{"formula": "C2 Cu2 Ta3 Ti2", "sg": "Pmm2", "xc": "ML-r2SCAN meta-GGA", "elastic stiffness C12 [GPa]": 122}